# Predictions of a model fitted to DFT for possibly hypothetical materials

We ran ML-HSE06 on magnesium tantalum lanthanum oxide glass (Mg0.64Ta0.27La0.09O1.45) (remark: a learned potential made the glass) and found that its estimated band gap Eg including band-tail states is 5.00 eV.
We ran ML-r2SCAN on the (110) surface of BeSnBi2 (I-42d) and found that its surface energy per unit area is 0.51 J m⁻².
We ran ML-r²SCAN with HSE06 band edges on Y on Au's site in Ba2VPb3Au3O12 (P1) (in the growth that favours it most) (remark: further charges may be stable) and found that its energy of defect formation with the Fermi level at the gap centre is 1.97 eV.
We ran ML-HSE06 on SnO(SeO4) (Pnma) and found that its static dielectric constant κ is 7.7.
When IGTO glass (Ga:In:Sn = 48:35:17) is calculated with ML-r²SCAN+rVV10 (remark: a learned potential made the glass), the formation energy is -1.88 eV/atom.
When Cs2ReIrPdF12 (P21) is calculated with ML-HSE06, the estimated band-gap energy is 2.18 eV.
We ran ML-r2SCAN on Hf-Ta-Ba-O glass (cation ratio Hf:Ta:Ba = 79:16:5) (remark: a learned potential made the glass) and found that its static k value is 18.7.
When the point defect Y_Ag in GeYAgTe3 (Cmcm) is calculated with ML-r²SCAN+rVV10 with HSE06 band edges (remark: further charges may be stable), the ε(+1/0) − Ev is 0.83 eV.